Machine-learning estimates, not calculations

Task: estimate the ML-predicted r2SCAN+rVV10 result for Fm-3m Pb(111) on F-43m SiC(111)A (remark: this method failed a lab check: work of separation).
Answer: work of separation per unit area 2.06 J m-2

Task: estimate the ML-predicted r2SCAN+rVV10 result for an orthorhombic Nb$_5$B$_6$(010)/orthorhombic ZnSiN$_2$(010) junction (remark: this method failed a lab check: work of separation).
Answer: work of separation per unit area 3.01 J m-2

Q: What does ML-predicted r2SCAN+rVV10 give for a hexagonal Hf$_3$Al$_3$C$_5$(0001)/cubic Fe(111) junction?
A: The work of separation per unit area is 3.13 J m-2.

Q: What does ML-predicted r2SCAN+rVV10 give for a hexagonal Pd$_2$Ge(11-21)/trigonal PbSb$_2$O$_6$(10-11) junction (remark: this method failed a lab check: work of separation)?
A: The work of separation per unit area is 1.36 J m-2.

Q: What does ML-predicted r2SCAN+rVV10 give for a cubic CoSi$_2$(111)/rhombohedral PdCoO$_2$(01-12) junction?
A: The work of separation per unit area is 2.37 J m-2.

Task: estimate the ML-predicted r2SCAN+rVV10 result for Mg(0001) on orthorhombic perovskite-structured YAlO$_3$(001) (remark: this method failed a lab check: a work of adhesion's change between two substrates).
Answer: interface separation energy 1.05 J m-2

Q: What does ML-predicted r2SCAN+rVV10 give for P4/mmm TiAl(001) on I-42m Cu2CdGeTe4(103) (remark: this method failed a lab check: work of separation)?
A: The work of separation per unit area is 3.29 J m-2.

Task: estimate the ML-predicted r2SCAN+rVV10 result for a cubic Pb(111)/cubic InP(100) junction (remark: this method failed a lab check: work of separation).
Answer: work of separation per unit area 1.21 J m-2

Task: estimate the ML-predicted r2SCAN+rVV10 result for a tetragonal PaAs$_2$(001)/tetragonal Cr$_5$B$_3$(112) junction.
Answer: work of separation per unit area 3.14 J m-2

Q: What does ML-predicted r2SCAN+rVV10 give for an orthorhombic Ir$_2$Si(010)/orthorhombic LiB$_3$O$_5$(100) junction (remark: this method failed a lab check: work of separation)?
A: The work of separation per unit area is 0.71 J m-2.

Q: What does ML-predicted r2SCAN+rVV10 give for a cubic Rh(110)/tetragonal CuAu(101) junction?
A: The work of separation per unit area is 3.33 J m-2.

Task: estimate the ML-predicted r2SCAN+rVV10 result for Fm-3m LiCl(100) on C2/m SrBi2O4(100).
Answer: work of separation per unit area 0.3 J m-2

Q: What does ML-predicted r2SCAN+rVV10 give for a cubic ScPt(110)/hexagonal TiB$_2$(10-12) junction?
A: The work of separation per unit area is 3.17 J m-2.

Q: What does ML-predicted r2SCAN+rVV10 give for an orthorhombic Ir$_3$Si$_4$(100)/rhombohedral PdCoO$_2$(01-15) junction?
A: The work of separation per unit area is 3.97 J m-2.

Task: estimate the ML-predicted r2SCAN+rVV10 result for a tetragonal Nb$_3$B$_2$(100)/cubic ZrN(100) junction.
Answer: work of separation per unit area 3.59 J m-2

Q: What does ML-predicted r2SCAN+rVV10 give for a hexagonal GaN(10-10)/tetragonal CaGeN$_2$(110) junction?
A: The work of separation per unit area is 1.73 J m-2.

Q: What does ML-predicted r2SCAN+rVV10 give for Fm-3m CeO2(110) on I4/mmm Ba4Sb2O(101)?
A: The work of separation per unit area is 0.98 J m-2.

Q: What does ML-predicted r2SCAN+rVV10 give for a monoclinic CoGe(110)/orthorhombic ZrSi$_2$(021) junction?
A: The work of separation per unit area is 3.64 J m-2.

Q: What does ML-predicted r2SCAN+rVV10 give for a cubic ZrRu(100)/orthorhombic Ba$_3$GeO(010) junction (remark: this method failed a lab check: work of separation)?
A: The work of separation per unit area is 1.66 J m-2.

Task: estimate the ML-predicted r2SCAN+rVV10 result for a tetragonal Mo$_3$B$_2$(201)/monoclinic Ni$_3$Sn$_4$(001) junction.
Answer: work of separation per unit area 2.81 J m-2

Q: What does ML-predicted r2SCAN+rVV10 give for a cubic Co$_2$FeAl(100)/hexagonal Ti$_2$GaC(0001) junction?
A: The work of separation per unit area is 4.86 J m-2.

Task: estimate the ML-predicted r2SCAN+rVV10 result for a cubic Al(100)/orthorhombic NdRhO$_3$(001) junction (remark: this method failed a lab check: work of separation).
Answer: work of separation per unit area 3.25 J m-2

Task: estimate the ML-predicted r2SCAN+rVV10 result for a cubic PdSb$_2$(110)/tetragonal MgF$_2$(110) junction (remark: this method failed a lab check: work of separation).
Answer: work of separation per unit area 0.53 J m-2

Q: What does ML-predicted r2SCAN+rVV10 give for a hexagonal Ru(0001)/orthorhombic Al$_2$TiO$_5$(010) junction (remark: this method failed a lab check: work of separation)?
A: The work of separation per unit area is 1.3 J m-2.

Q: What does ML-predicted r2SCAN+rVV10 give for a cubic Cu(110)/trigonal Er$_2$O$_2$Se(01-11) junction (remark: this method failed a lab check: work of separation)?
A: The work of separation per unit area is 1.27 J m-2.

Task: estimate the ML-predicted r2SCAN+rVV10 result for P42/mnm RuO2(101) on P-3m1 Ag2BaS2(10-11) (remark: this method failed a lab check: work of separation).
Answer: work of separation per unit area 0.74 J m-2

Q: What does ML-predicted r2SCAN+rVV10 give for a tetragonal Hf$_3$Si$_2$(110)/monoclinic Ta$_2$O$_5$(100) junction (remark: this method failed a lab check: work of separation)?
A: The work of separation per unit area is 3.12 J m-2.

Task: estimate the ML-predicted r2SCAN+rVV10 result for a hexagonal Dy(0001)/tetragonal NbP(101) junction.
Answer: work of separation per unit area 3.96 J m-2

Task: estimate the ML-predicted r2SCAN+rVV10 result for R-3m NaHoS2(0001) on F-43m SiGe(110).
Answer: work of separation per unit area 0.34 J m-2

Task: estimate the ML-predicted r2SCAN+rVV10 result for a trigonal BaMg$_2$As$_2$(0001)/tetragonal BaTiO$_3$(210) junction.
Answer: work of separation per unit area 1.32 J m-2

Task: estimate the ML-predicted r2SCAN+rVV10 result for a hexagonal Pd$_2$Ge(10-10)/orthorhombic TaB(001) junction.
Answer: work of separation per unit area 3.94 J m-2

Q: What does ML-predicted r2SCAN+rVV10 give for Pm-3m MgPd(111) on P-6m2 TaN(10-10)?
A: The work of separation per unit area is 1.86 J m-2.